These calculated values have been blurred a little, so none is exact.

What does approximate r2SCAN+rVV10 with HSE06 band edges give for the VBO (BiI$_{3}$ − SrFI) of a SrFI/BiI$_{3}$ van der Waals heterostructure (remark: this method failed a lab check: barrier for holes)? about 0.16 eV.
The value we adopt for the approximate r2SCAN+rVV10 ideal work of separation of ScAlN$_{2}$(100) [Pmc2$_{1}$] [wurtzite (11-20)] covered by TiC(100) [Fm$\bar{3}$m] (remark: this method failed a lab check: work of separation) is 1.0 J/m².
Modelling Mo migration by the vacancy mechanism in Ti (P63/mmc, hcp, on Ti's site, paired with a vacancy of Ti) with approximate r²SCAN, one finds that the E$_{b}$(sol–vac) (attraction positive) is 0.1 eV.
Based on approximate HSE06 with spin–orbit coupling, the VBO (InAs − In$_{0.125}$Al$_{0.875}$As$_{0.25}$Sb$_{0.75}$) for InAs/In0.125Al0.875As0.25Sb0.75 on GaSb(001) is estimated at about 0.0 eV.
For N on O's site next to Ti on In's site in bixbyite In2O3 (Ia-3), approximate r²SCAN gives the minimum computed energy of the pair at 4.03 Å relative to the pair at its shortest separation (total charge 0) as about 0.27 eV.
